Estimated by a model fitted to DFT

estimated HSE06 predicts that substitutional Ti on the Si site and the Pt-on-Si substitution side by side in 4H-SiC has a complex binding energy with E_F at the valence band's top of 0.08 eV. surrogate HSE06 predicts that interstitial Cr beside Y substituting for Hf in polar orthorhombic HfO2 (Pca21) has a binding energy (positive if they attract) (Y_Hf(-1) + Cr_i(+4) → Y_Hf–Cr_i(+3)) of 0.93 eV. ML-HSE06 predicts that a complex of Be replacing a Ga atom and P in place of one Ga atom in zinc-blende GaAs (F-43m) has a binding energy (positive if they attract) (Be_Ga(-1) + P_Ga(0) → Be_Ga–P_Ga(-1)) of 0.1 eV. ML-predicted HSE06 gives C in place of one O atom next to a Cr interstitial in monoclinic ZrO2 (P21/c) an energy gain upon C_O(+6) + Cr_i(+2) → C_O–Cr_i(+8) of -1.45 eV. ML-HSE06 gives an extra, interstitial O atom beside P substituting for O in bixbyite Y2O3 a Fermi-level-dependent binding energy at mid-gap of 2.61 eV. ML-predicted HSE06 gives a nearest-neighbor pair of a chlorine atom at an interstitial site and a germanium atom occupying a zinc site in wurtzite ZnO a defect-pair binding energy for Ge_Zn(+2) + Cl_i(+1) → Ge_Zn–Cl_i(+3) of -1.07 eV. surrogate HSE06 predicts that a Zn atom occupying a Si site paired with an extra, interstitial Cu atom in alpha-quartz SiO2 (P3221) has a complex binding energy for total charge -3 of -0.28 eV. ML-predicted HSE06 predicts that the Mg_Ga-Nb_Ga pair in β-Ga2O3 has a binding energy associated with Mg_Ga(-1) + Nb_Ga(0) → Mg_Ga–Nb_Ga(-1) of 0.06 eV. estimated HSE06 predicts that substitutional Nb on the W site and substitutional Re on the W site on neighbouring sites in bulk 2H-WS2 has a binding energy (positive if they attract) (Nb_W(-1) + Re_W(+1) → Nb_W–Re_W(0)) of 0.43 eV. surrogate HSE06 gives Nb at an In site next to the In vacancy in bixbyite In2O3 (Ia-3) a binding energy for all-neutral constituents of 3.12 eV. ML-estimated HSE06 gives a nearest-neighbor pair of a vacant Zn site and S on the Se site in zinc-blende ZnSe a binding energy (positive if they attract) (S_Se(0) + v_Zn(-2) → S_Se–v_Zn(-2)) of 0.13 eV. ML-predicted HSE06 predicts that the Nb_Al-Li_i complex in rhombohedral perovskite LaAlO3 has a charge-conserving binding energy for Nb_Al(0) + Li_i(+1) + e⁻ → Nb_Al–Li_i(0) of 0.29 eV. estimated HSE06 predicts that a nearest-neighbor pair of Y in place of one Ga atom and Cd replacing a Ga atom in wurtzite GaN has a fixed-charge binding energy (q = +1) of 0.05 eV. estimated HSE06 gives the nearest-neighbour configuration of an interstitial Mn atom and the As-on-C substitution in C (Fd-3m) an association energy for As_C(+1) + Mn_i(+1) → As_C–Mn_i(+2) of -0.65 eV. estimated HSE06 gives the Ni interstitial and interstitial Cl on neighbouring sites in c-Si a binding energy (positive if they attract) (Fermi level at the valence band's top) of 0.27 eV. ML-HSE06 gives an O_N substitution beside Al substituting for Si in β-Si3N4 a binding energy (positive if they attract) (Al_Si(-1) + O_N(+1) → Al_Si–O_N(0)) of 1.3 eV. surrogate HSE06 gives the nearest-neighbour pair of the H_i defect and one P atom in place of a host Zn atom in InGaZnO4 (P2/m) (an ordered alloy) a binding energy at E_F = the conduction band's bottom of 0.19 eV. ML-predicted HSE06 gives Sc at a site normally held by Ge with F on the O sublattice as its nearest neighbour in rutile GeO2 an energy lowering upon pairing, F_O(+1) + Sc_Ge(0) → F_O–Sc_Ge(+1) of 0.57 eV. ML-predicted HSE06 gives a nearest-neighbor pair of a nitrogen interstitial and substitutional hafnium on the scandium sublattice in cubic Sc2O3 (Ia-3) a binding energy associated with Hf_Sc(+1) + N_i(-3) → Hf_Sc–N_i(-2) of 1.35 eV. ML-HSE06 gives the Si vacancy next to Te on the N sublattice in sinoite (Si2N2O) a binding energy (positive if they attract) (Fermi level at the conduction band's bottom) of 1.66 eV. surrogate HSE06 gives the C_Hf-Sr_Hf complex in HfZrO4 (Pc) (an ordered alloy) a pair binding energy at total charge -4 of 0.17 eV. ML-predicted HSE06 gives a nearest-neighbor pair of yttrium in place of one aluminum atom and an arsenic atom occupying an oxygen site in alpha-Al2O3 (R-3c) a binding energy with the Fermi level at the valence band's top of 0.74 eV. surrogate HSE06 predicts that a F interstitial beside a Sb_Si substitution in zinc-blende SiGe (an ordered alloy) has a binding energy (positive if they attract) (between neutral defects) of 1.5 eV. ML-estimated HSE06 gives F substituting for O paired with Nb replacing a Hf atom in zircon-type HfSiO4 a binding energy (positive if they attract) (F_O(-1) + Nb_Hf(-2) → F_O–Nb_Hf(-3)) of 0.16 eV.